Estimated by a model fitted to DFT

| crystal | symmetry | system | method | remark | result |
|---|---|---|---|---|---|
| GaSb | F-43m | Ni migration by the vacancy mechanism, zinc-blende, on Ga's site, paired with a vacancy of Ga, charge -2 | ML-hybrid DFT (HSE06) | - | migration barrier 1.72 eV |
| o-HfO$_{2}$ | Pca2$_{1}$ | defect pair of substitutional nitrogen on the oxygen site and beryllium at an interstitial site | ML-hybrid DFT (HSE06) | - | E$_{bind}$ (positive = bound) for ($\mathrm{N_{O}}$-$\mathrm{Be_{i}}$) (q = +7) from $\mathrm{N_{O}}$ (q = +5) + $\mathrm{Be_{i}}$ (q = +2) -1.09 eV |
| baddeleyite (ZrO$_{2}$) | - | defect pair of substitutional silicon on the oxygen site and substitutional yttrium on the zirconium site | estimated hybrid DFT (HSE06) | - | E$_{bind}$ (positive = bound) for Fermi energy at mid-gap 1.19 eV |
| β-Ga$_{2}$O$_{3}$ | - | defect pair of substitutional tantalum on the gallium site and nitrogen at an interstitial site | ML-hybrid DFT (HSE06) | - | E$_{bind}$ (positive = bound) for ($\mathrm{Ta_{Ga}}$-$\mathrm{N_{i}}$) (q = 0) from $\mathrm{Ta_{Ga}}$ (q = +1) + $\mathrm{N_{i}}$ (q = -1) 1.15 eV |
| α-Al2O3 | R-3c | Cl on O's site next to interstitial C | estimated hybrid DFT (HSE06) | - | E$_{bind}$ (positive = bound) for ($\mathrm{Cl_{O}}$-$\mathrm{C_{i}}$) (q = +2) from $\mathrm{Cl_{O}}$ (q = +1) + $\mathrm{C_{i}}$ (q = +1) -0.21 eV |
| zinc-blende CdTe | - | $\mathrm{Zr_{i}}$ migration, charge state +2 | surrogate hybrid DFT (HSE06) | - | migration barrier 1.31 eV |
| InGaZnO$_{4}$ | P2/m | defect pair of substitutional yttrium on the zinc site and an oxygen interstitial, ordered alloy | ML-hybrid DFT (HSE06) | - | E$_{bind}$ (positive = bound) for ($\mathrm{Y_{Zn}}$-$\mathrm{O_{i}}$) (q = -1) from $\mathrm{Y_{Zn}}$ (q = +1) + $\mathrm{O_{i}}$ (q = -2) 1.67 eV |
| rutile GeO$_{2}$ | - | defect pair of substitutional beryllium on the germanium site and an oxygen interstitial | ML-hybrid DFT (HSE06) | - | E$_{bind}$ (positive = bound) for ($\mathrm{Be_{Ge}}$-$\mathrm{O_{i}}$) (q = +2) from $\mathrm{Be_{Ge}}$ (q = +1) + $\mathrm{O_{i}}$ (q = +1) 1.81 eV |
| low quartz (SiO$_{2}$) | - | defect pair of substitutional sodium on the silicon site and potassium at an interstitial site | ML-predicted hybrid DFT (HSE06) | - | E$_{bind}$ (positive = bound) for ($\mathrm{Na_{Si}}$-$\mathrm{K_{i}}$) (q = 0) from $\mathrm{Na_{Si}}$ (q = -1) + $\mathrm{K_{i}}$ (q = +1) 2.65 eV |
| zinc-blende ZnTe | - | $\mathrm{H_{i}}$ migration, charge state +1 | ML-hybrid DFT (HSE06) | - | migration barrier 0.5 eV |
| zinc-blende InP | F-43m | interstitial H next to interstitial Li | surrogate hybrid DFT (HSE06) | shallow levels aren't counted | (+2/0) CTL above the VBM 0.82 eV |
| cubic Y2O3 | Ia-3 | C on Y's site next to La on Y's site | ML-estimated hybrid DFT (HSE06) | - | E$_{bind}$ (positive = bound) for ($\mathrm{C_{Y}}$-$\mathrm{La_{Y}}$) (q = +2) from $\mathrm{C_{Y}}$ (q = +2) + $\mathrm{La_{Y}}$ (q = 0) 0.6 eV |
| β-Si3N4 | P63/m | Y on Si's site next to a vacancy of Si | ML-hybrid DFT (HSE06) | - | E$_{bind}$ (positive = bound) for ($\mathrm{Y_{Si}}$-$\mathrm{V_{Si}}$) (q = 0) from $\mathrm{Y_{Si}}$ (q = 0) + $\mathrm{V_{Si}}$ (q = 0) 2.53 eV |
| 3C-SiC | - | migration of the $\mathrm{N_{Si}}$–$\mathrm{V_{Si}}$ pair, charge state +2 | estimated DFT (r2SCAN) | - | migration barrier 6.8 eV |
| wurtzite AlN | P63mc | Si on N's site next to interstitial Mn | ML-predicted hybrid DFT (HSE06) | - | E$_{bind}$ (positive = bound) for ($\mathrm{Si_{N}}$-$\mathrm{Mn_{i}}$) (q = -1) from $\mathrm{Si_{N}}$ (q = -1) + $\mathrm{Mn_{i}}$ (q = 0) 0.63 eV |
| ordered Hf$_{0.5}$Zr$_{0.5}$O$_{2}$ | Pc | defect pair of substitutional manganese on the zirconium site and nitrogen at an interstitial site, ordered alloy | ML-hybrid DFT (HSE06) | shallow levels aren't counted | (+1/0) CTL below the CBM 3.52 eV |